{"compound": "Al2PdZr6", "space_group": "P-62m, no. 189", "system": "neutral Vac_Al defect, μ_Al at the Al-rich limit", "method": "ML-r²SCAN", "ΔE_f [eV]": 3.0}
{"compound": "Ba3In12La2S12Te12", "space_group": "Cm, no. 8", "system": "Vac_Te defect, at the defect's most favorable μ limit", "method": "ML-r2SCAN+rVV10 with HSE06 band edges", "remark": "further charges may be stable", "defect formation energy E^f for a mid-gap Fermi level [eV]": 1.2}
{"compound": "Na solute in Rh at 800 K", "method": "ML-r²SCAN", "segregation free energy at grain boundaries (ΔF_seg) [eV]": -0.7}
{"compound": "monoclinic Sr2B2O5(100) on an orthorhombic Rb2PtS2(013) substrate", "method": "ML-r2SCAN+rVV10", "remark": "this method failed a lab check", "ideal work of separation [J m⁻²]": 0.7}